Compound	Space group	Theory	Interband ε2 at 1.5 eV
Pd2GdGe2	I4/mmm, #139	ML-DFT (r2SCAN)	14.1
Cu7MgGe2	I4/mmm, #139	ML-DFT (r2SCAN)	14.7
PtCu15	P4/mmm, #123	ML-DFT (r2SCAN)	10.3
Sn2ZnRhSr	I-4m2, #119	ML-DFT (r2SCAN)	8.9
Y2Sc4Sn3Ru3	P-6	ML-DFT (r2SCAN)	23.5
AgGaZn21La14Sr18	R-3m, #166	ML-DFT (r2SCAN)	22.2
BaMg11Al	C2/m	ML-DFT (r2SCAN)	37.2
IrRhCr2	I-4m2, #119	ML-DFT (r2SCAN)	38.5
SrSi4AsIr6	I4mm, #107	ML-DFT (r2SCAN)	15.3
SrAl2SiMo2	Pmma, #51	ML-DFT (r2SCAN)	19.5
ScRh2IrB	P4/mmm	ML-DFT (r2SCAN)	18.2
Zn3Cu4Mg	R-3m, #166	ML-DFT (r2SCAN)	1.27
Mg2Ba3	R-3c, #167	ML-DFT (r2SCAN)	11.1
ZnSrBa2	P4/mmm, #123	ML-DFT (r2SCAN)	13.8
Ga3Pt4MgY2	P-4m2, #115	ML-DFT (r2SCAN)	19.6
PtRhMg4	I422, #97	ML-DFT (r2SCAN)	16.4
Zn3AuCa2Sb4	P-4m2, #115	ML-r2SCAN+rVV10	11.0
CaIrSc	Pnma, #62	ML-DFT (r2SCAN)	22.3
Pd2Mg3Y	Immm, #71	ML-DFT (r2SCAN)	20.9
Fe3Ga4In2Zr2	R-3m, #166	ML-DFT (r2SCAN)	27.1
LaB2N2	I4/mcm, #140	ML-DFT (r2SCAN)	2.59
Ag2Y5Sb3P2	P-6m2, #187	ML-DFT (r2SCAN)	11.6
Hf4Ti2BeB2Mo9	P63/mmc, #194	ML-DFT (r2SCAN)	34.2
Mo15Au2Zr2	R-3m, #166	ML-DFT (r2SCAN)	43.3